Rough figures, taken from calculations and perturbed at random.

The approximate HSE06 + SOC value of the shift of the electron barrier for Sb for Si in plane 4 (site 3, with 4 Si as neighbours) at a contact of amorphous Ti0.50Si0.50 on Si, sample 7 is -0.89 eV.
For the shift of the electron barrier of Se for Si in plane 3 (site 3, with 1 Ge and 3 Si as neighbours) at a contact of amorphous Ti0.50(Si,Ge)0.50 on Si0.5Ge0.5, wide sample 3, approximate HSE06 + SOC yields about -0.4 eV.
Within approximate r2SCAN (Ansatz, on VASP's structure, cutoff ev: 600), the shift of the electron barrier for sample 2 of the contact of amorphous Co0.50Si0.50 on silicon with Si replaced by As at plane 4, site 2 (4 Si neighbours) comes to about -0.80 eV.
We report the approximate HSE06 (VASP, unrelaxed, k points: 2) shift of the electron barrier for sample 22 of the contact of amorphous Ti0.50Si0.50 on silicon with Si replaced by B at plane 3, site 2 (4 Si neighbours) as 0.8 eV.
Checked the approximate HSE06 + SOC shift of the electron barrier for the P-doped a-Ti0.50(Si,Ge)0.50/Si0.5Ge0.5 contact (sample 9, dopant on Ge site 3 in plane 2, with 2 Ge and 2 Si neighbors) and got about -0.1 eV.
